Estimated by a model fitted to DFT

ML-r²SCAN+rVV10 gives the HgIn(01-12)/Cd2GeAs4(001) interface (remark: this method failed a lab check: work of separation) an ideal work of separation (W_sep) of 0.72 J m-2.
ML-r²SCAN+rVV10 gives Fm-3m YP(100) on Pnnm FeP2(101) (remark: this method failed a lab check: work of separation) an ideal work of separation (W_sep) of 1.89 J m-2.
ML-r²SCAN+rVV10 gives R-3m PtTe(0001) on Fm-3m Al(100) an ideal work of separation (W_sep) of 0.85 J m-2.
ML-r²SCAN+rVV10 predicts that the TaB(010)/TiW(110) [bcc (110)] interface has an ideal work of separation (W_sep) of 5.85 J m-2.
ML-r²SCAN+rVV10 gives Pnma Pd3B(110) on F-43m AlSb(110) (remark: this method failed a lab check: work of separation) an ideal work of separation (W_sep) of 1.95 J m-2.
ML-r²SCAN+rVV10 predicts that the ZnSe(111)B/GaAs(111)A interface has an ideal work of separation (W_sep) of 1.7 J m-2.
ML-r²SCAN+rVV10 gives Pnnm PtGe2(010) on Pm-3m KMnF3(111) (remark: this method failed a lab check: work of separation) an ideal work of separation (W_sep) of 0.85 J m-2.
ML-r²SCAN+rVV10 gives the Co2FeAl(111)/YAg(110) interface an ideal work of separation (W_sep) of 3.53 J m-2.